Machine-learning estimates for materials that may not exist (not simulated directly).

According to ML-r2SCAN, Mo₂MnMgN₄ (space group P6₃mc, hexagonal) has a formation enthalpy of -0.8 eV/atom.
According to ML-r2SCAN+rVV10 with HSE06 band edges, SiO₂(110) [I4̄2d] contacted by PdHg(101) (remark: this method failed a lab check) has an n-type barrier height of 3.8 eV.
According to ML-r2SCAN, ScRb₅S₄ (space group P6₃mc, hexagonal) has a mh* of 6 m_0.
At the ML-PBEsol level, UNi₂Tl₂S₄ (space group C2/m, monoclinic) shows a bulk modulus K of 48 GPa.
At the ML-r2SCAN+rVV10 level, a-Si₀.₇Al₀.₃O₀.₉₂N₀.₆₂ (remark: a learned potential made the glass) shows a formation energy per atom (E_form) of -2.2 eV/atom.
At the ML-r2SCAN+rVV10 level, Rh(111) on top of C-ended Ti₃AlC(111) (remark: this method failed a lab check) shows a W_sep of 5.4 J/m^2.
At the ML-r2SCAN+rVV10 with HSE06 band edges level, Pt(111) on top of NaTaO₃(001) shows an n-type barrier height of 1.0 eV.
At the ML-DD-RSH-CAM level, an O self-interstitial in TiPtLi₄O₆ (space group C2, monoclinic) (remark: further charges may be stable) shows a (0/−1) level relative to the valence band maximum of 3.3 eV.
At the ML-r2SCAN with HSE06 band edges level, Sc₃In on Ge(111) (remark: this method failed a lab check) shows an n-type barrier height of 0.4 eV.
At the ML-r2SCAN level, Sn₄Cu₇Pr₂₃ (space group P6₃mc, hexagonal) shows a modulus of rigidity of 20 GPa.
According to ML-r2SCAN with HSE06 band edges, In vacancy in AgZn2InTe4 (space group I-42m) (in the growth that favours it most) (remark: further charges may be stable) has a midgap formation energy of 1.6 eV.
At the ML-HSE06 + SOC level, In₀.₁₂₅Ga₀.₈₇₅As₀.₄₃₇₅Sb₀.₅₆₂₅/In₀.₉₃₇₅Ga₀.₀₆₂₅P grown on InAs(001) (remark: this method failed a lab check) shows a conduction band offset of the second layer with respect to the first layer of 0.0 eV.